# Surrogate-model predictions for materials that may not exist (not first-principles results)

| formula | theory | remark | energy of formation [eV per atom] |
|---|---|---|---|
| glassy Ge–Si–Sb–S (18 at.% Ge, 9 at.% Si, 15 at.% Sb and 58 at.% S) | ML-r²SCAN+D3 | a learned potential made the glass | -0.32 |
| glassy Si-Sr-Ti-O-N (cation ratio Si:Sr:Ti = 73:18:9, N/(N+O) = 0.2) | ML-r2SCAN | a learned potential made the glass | -2.60 |
| amorphous Al63As37 oxide | ML-r2SCAN | a learned potential made the glass | -2.69 |
| amorphous Si32Sb68 | ML-r²SCAN+D3 | a learned potential made the glass | 0.02 |
| glassy Ge–As–Te–Se (12 at.% Ge, 48 at.% As, 11 at.% Te and 29 at.% Se) | ML-r²SCAN+D3 | a learned potential made the glass | 0.02 |
| amorphous As36Mg33Al31 oxide | ML-r2SCAN | a learned potential made the glass | -2.63 |
| amorphous Sr58Si38La4 oxide | ML-r2SCAN | a learned potential made the glass | -3.20 |
| glassy Sr0.54Ge0.46Ox | ML-r2SCAN | a learned potential made the glass | -2.68 |